Estimates for ideal, clean interfaces

cubic gadolinium oxide (110) on a cubic ceria(110) substrate
functional: ML-predicted r²SCAN+rVV10
work of separation: 2.43 J/m²